Approximate values: calculated results with some random noise added.

With approximate HSE06 (VASP, unrelaxed), the shift of the electron barrier for P_Si at the a-Ni0.50(Si,Ge)0.50/Si0.5Ge0.5 contact (sample 3, plane 1, site 3, neighbors: 3 Ni, 2 Ge, 1 Si) is -0.14 eV.
The approximate HSE06 with spin–orbit coupling value of the shift of the electron barrier for the S-doped a-Ti0.33Si0.67/Si contact (sample 4, dopant on Si site 4 in plane 2, with 4 Si neighbors) is -0.66 eV.
For Sb for Si in plane 2 (site 2, with 1 Ti and 4 Si as neighbours) at a contact of amorphous Ti0.50Si0.50 on Si, sample 7, the shift of the electron barrier expected from approximate r²SCAN (Ansatz, unrelaxed) is -0.26 eV.
Applied to the P-doped a-Ti0.50Si0.50/Si contact (sample 14, dopant on Si site 4 in plane 3, with 4 Si neighbors), approximate HSE06 with spin–orbit coupling gives the shift of the electron barrier as -0.1 eV.
For tin substituted for silicon at site 1 (next to 3 Ge and 1 Si) in atomic plane 2 of wide sample 1 of an amorphous Ti0.50(Si,Ge)0.50 contact on Si0.5Ge0.5, we find the approximate HSE06 with spin–orbit coupling shift of the electron barrier to be 0.05 eV.
Question: For P_Si in the film at the a-Ti0.50Si0.50/Si interface (sample 6, site 1, neighbors: 2 Ti, 4 Si), what is the shift of the electron barrier in approximate r²SCAN (Ansatz, on VASP's structure)? Answer: -0.1 eV.
If approximate r²SCAN (VASP, relaxed) is used for As for Ge in plane 2 (site 4, with 2 Ti, 2 Ge and 1 Si as neighbours) at a contact of amorphous Ti0.50(Si,Ge)0.50 on Si0.5Ge0.5, sample 10, the resulting shift of the electron barrier is about -0.21 eV.
For Sb-doped a-Ti0.50Si0.50/Si contact sample 11 (dopant on Si site 4, layer 2, coordination: 3 Ti + 2 Si), we find the approximate r²SCAN (Ansatz, unrelaxed, cells: 4, spin orbit: False) shift of the electron barrier to be -0.18 eV.
